A fitted model's guesses for possibly hypothetical materials (not first-principles results).

## BeSiP2 in Pna21
ML-DFT (r2SCAN) results
static permittivity: 9.9

## LaScMo₄Rh₂O₁₆ in P1, No. 1
ML-r²SCAN+U results
estimated band gap: 0.97 eV

## NdW₂Se₄S₂ in Pc, No. 7
ML-hybrid DFT (HSE06) results
remark: 4f levels left out
estimated band gap: 0.99 eV

## β-(AlₓGa₁₋ₓ)₂O₃ (x = 0.375)/β-(AlₓIn₁₋ₓ)₂O₃ (x = 0.75) heterojunction on β-Al₀.₅Ga₁.₅O₃(010)
an ML model of a dielectric-dependent hybrid + spin-orbit coupling results
remark: this method failed a lab check
electron barrier from the first layer into the second: -0.04 eV